Machine-learning estimates, not calculations

Crystal, Functional, Remark, Ideal work of separation [J m-2]
Pm-3n Mo3Si(111) on P63/mmc MoTe2(0001), estimated r2SCAN+rVV10, this method failed a lab check: work of separation, 1.41
hexagonal niobium gallium carbide (0001) deposited on hexagonal aluminum diboride (0001), estimated r2SCAN+rVV10, -, 6.86
cubic Ir3Ge7(100) deposited on tetragonal potassium azide (001), estimated r2SCAN+rVV10, this method failed a lab check: work of separation, 0.71
cubic PdCu3(100) deposited on C15 LuIr2(100), estimated r2SCAN+rVV10, -, 4.01